Predictions of a model fitted to DFT for real and hypothetical materials:

- HfVGaGe$_3$ [C2]: ML-r2SCAN bulk modulus K 127 GPa
- CsRb3As4S8 [Pm]: ML-r2SCAN (remark: without LO-TO splitting) highest phonon wavenumber at q = 0 (without LO–TO splitting) 437 cm^-1
- amorphous Al49Hf35Zr16 oxynitride with 15% N: ML-r2SCAN with HSE06's shift (remark: a learned potential made the glass; this method failed a lab check) estimated optical band gap (Tauc) 4.3 eV
- SmBi$_2$O$_4$I [P4/mmm]: ML-r2SCAN m$_h$* 0.8 m_e
- melt-quenched amorphous S$_{84}$Ga$_8$As$_8$: an ML model of a learned potential density 2.4 g cm⁻³
- BaLiIrO6 [C2]: ML-r2SCAN m$_h$* 8 m_e
- YMg$_3$Ni$_4$Pd$_{12}$Pt$_8$ [Cm]: ML-r2SCAN plasma frequency ω$_p$ 3.4 eV
- C$_4$H$_4$CuN$_4$Se$_6$ [Pmna]: ML-r2SCAN+rVV10 m$_h$* 5 m_e